Er2ZrSe5 (Pnma) by ML-DFT (r2SCAN) (remark: 4f levels left out) → rate of change of the band gap with pressure -22 meV/GPa
MnNiAs (P6_3mc) by ML-DFT (r2SCAN) → maximum Drude plasma frequency 3.22 eV
BiNi2F8 (P-31m) by ML-r²SCAN+rVV10 → elastic tensor component C44 40.2 GPa
Rb3AlO3 (C2/m), temp. 300 K by ML-DFT (r2SCAN) → Wigner coherence term as a percentage of total κ_L 27.1
DyHf2Cu9 (R-3m) by ML-DFT (r2SCAN) (remark: 4f moments left out) → abs((N_↑ − N_↓)/(N_↑ + N_↓)) at E_F 6.2 %
PdTe2(0001)/CuCrO2(1-102) interface by ML-r²SCAN+rVV10 with HSE06 band edges (remark: this method failed a lab check) → hole Schottky barrier 1.23 eV
MgTi2Cu2Ni2Pt (R3m) by ML-DFT (r2SCAN) → ε_2^inter(2 eV) 19.7
LaNi3Co (P4mm) by ML-DFT (r2SCAN) → bulk modulus divided by modulus of rigidity 2.86